Task: estimate the ML-r²SCAN result for triclinic La2Ru3N2 (P1).
Answer: predicted band gap 0.0 eV

Task: estimate the ML-r²SCAN result for orthorhombic YGa4Al (Pmma).
Answer: bulk modulus 74 GPa

Q: What does ML-RPBE give for the (311) facet of monoclinic Sc4FePd (C2/c)?
A: The adsorption energy of H by RPBE is -0.9 eV.

Q: What does ML-r²SCAN give for Co2Si on Ga2AsP(001)?
A: The interface energy is 1.5 J/m².

Q: What does ML-r2SCAN+rVV10 give for a bilayer of TiOBr (remark: this method failed a lab check)?
A: The work of separation is 0.23 J/m².

Task: estimate the ML-r²SCAN result for rhombohedral TiB2 (R-3m).
Answer: mean linear thermal expansion at 300 K 5 ppm/K

Task: estimate the ML-r²SCAN result for amorphous SiO2/HfO2 with an oxide layer of 75% Ge and 25% W (remark: a learned potential made the glass; this method failed a lab check; the HfO2 is largely crystalline).
Answer: threshold shift -0.16 V

Q: What does ML-r2SCAN+rVV10 with HSE06 band edges give for NiAl (110)/NaCl (001)?
A: The electron barrier is 3.7 eV.

Task: estimate the ML-GGA-PBEsol result for ZrNi6Ga6 (R-3m).
Answer: shear modulus 77 GPa

Q: What does ML-RPBE give for the (101) facet of orthorhombic La3ZnO (Imma)?
A: The adsorption energy of H by RPBE is -0.7 eV.

Task: estimate the ML-r²SCAN result for rhombohedral AuInS2 (R-3m) (T/K = 300).
Answer: isotopically pure lattice thermal conductivity 9 W/(m K)

Q: What does ML-r²SCAN give for a neutral lanthanum-site vacancy in tetragonal LaScSn (I4/mmm) (La-rich regime)?
A: The formation energy is 3.1 eV.